README: all listed values are machine-learned estimates of what the stated method would give and should not be cited as calculations or measurements. Some random noise has been added.

The table lists the ML-HSE06 binding energy (neutral pair relative to its separate neutral parts, positive if bound) for the nearest-neighbour configuration of interstitial S and Te on the Si sublattice in Si as 1.00 eV.
Method: ML-HSE06; property: pair binding energy; structure: Sc2O3 (Ia-3) with an empty O lattice site sitting right next to C substituting for O (remark: all defects neutral); value: 2.7 eV.
With exchange and correlation described by ML-r2SCAN, the relaxed work of separation (cost per unit area of detaching the film, with the impurity on the more favourable face) for the Ru(0001)/LaAlO3(10-10) (rhombohedral perovskite structure) interface after the addition of 7.9 atoms/nm² of C (remark: not checked against measurements) is 0.94 J/m2.
Estimated impurity-modified work of separation for the interface between Ga(010) and rock salt-type VN(110) containing 1.7 atoms/nm² of B (remark: not checked against measurements) (ML-r2SCAN): 1.5 J/m².
In the ML-r2SCAN description of interstitial C placed at the MoN-on-Si(110) interface (remark: an idealized interface), the energy of segregation (dopant at the optimal interface site minus dopant in the semiconductor) is -2.7 eV.
Estimated segregation energy (final minus initial energy as the dopant leaves the semiconductor interior for the best interface site) for a single Mg atom replacing Ge at the junction of Hf and Ge(001) (remark: an idealized interface) (ML-r2SCAN): about -2.4 eV.
The ML-r2SCAN+rVV10 value of the work of separation (relaxed, with the impurity staying on whichever surface gives the lower energy) for CaO(001) (rock salt structure) coated with TiAl(101), with 2.9 F atoms per square nanometre at the boundary (remark: this method failed a lab check: a work of adhesion's change between two substrates) is about 0.84 J/m².
ML-HSE06 pairing energy (isolated neutral defects minus neutral pair, positive if bound) for the 1NN complex of a single S interstitial with a single Zr atom replacing Si in Si (Fd-3m): 2.1 eV.
Our ML-HSE06 estimate of the pairing energy (isolated neutral defects minus neutral pair, positive if bound) for substitutional Be on the Ge site immediately neighbouring Al substituting for Si in SiGe is 0.03 eV.
If you need the interfacial dopant segregation energy for one As atom in place of a host Si atom at the plane of contact between ReSi (relaxed from COD 4124670) and SiGe(001) (remark: an idealized interface), ML-r2SCAN gives -0.66 eV.
With ML-HSE06, the defect binding energy (pair and separate parts all uncharged, positive means bound) for Nb substituting for Hf and the Co-on-Hf substitution in adjacent positions in the HfSiO4 (I41/amd) lattice is 5.6 eV.
